Estimated by a model fitted to DFT

compound	symmetry	case	theory	remark	result
h-BN	-	Mg on B's site next to Se on N's site	surrogate HSE06	-	binding energy of the complex formed via Mg_B(+1) + Se_N(+1) → Mg_B–Se_N(+2) 0.94 eV
wurtzite AlN	P63mc	complex of substitutional carbon on the nitrogen sublattice and a nitrogen interstitial	ML-HSE06	shallow levels aren't counted	depth of the +1/0 level below the CBM 3.85 eV
2H-MoS2	P63/mmc	Sn_Mo substitutional defect with C occupying one S site as its nearest neighbour	ML-HSE06	-	pair binding energy at total charge 0 0.6 eV
rutile TiO2	-	Be atom occupying a Ti site paired with Be replacing a Ti atom	ML-estimated HSE06	-	binding energy (positive if they attract) (Be_Ti(0) + Be_Ti(+1) → Be_Ti–Be_Ti(+1)) 0.94 eV
zinc-blende GaAs	F-43m	Be at a site normally held by Ga next to a single Sc atom replacing Ga	ML-HSE06	-	binding energy (positive if they attract) (between neutral defects) 0.03 eV
rhombohedral LaAlO3	R-3c	one H atom in an interstitial position directly beside one Ni atom in place of a host La atom	ML-estimated HSE06	shallow levels aren't counted	transition level above valence band (+1/0) 0.63 eV
zinc-blende ZnTe	-	Cu interstitial paired with an extra Mn atom between lattice sites at nearest-neighbour distance	ML-HSE06	shallow levels aren't counted	+1/0 charge-state transition energy above the VBM 1.7 eV
4H-SiC	-	nearest-neighbour pair of Hf occupying one C site and substitutional P on the Si site	ML-predicted HSE06	-	binding energy (positive if they attract) (Fermi level at the valence band's top) -0.22 eV
wurtzite BeO	-	complex of chlorine on the oxygen site and a hydrogen atom at an interstitial site	ML-predicted HSE06	-	binding energy in the neutral charge state 5.54 eV
wurtzite ZnO	-	F at an interstitial site next to Li at a site normally held by Zn	ML-estimated HSE06	-	binding energy (positive if they attract) (Li_Zn(-1) + F_i(+1) → Li_Zn–F_i(0)) 1.35 eV
beta-Si3N4	-	In on Si's site next to Te on N's site	estimated HSE06	-	complex binding energy for total charge -2 -0.06 eV
α-Al2O3	-	P_O-Zr_Al pair	surrogate HSE06	-	binding energy (positive if they attract) (P_O(+1) + Zr_Al(+1) → P_O–Zr_Al(+2)) 0.04 eV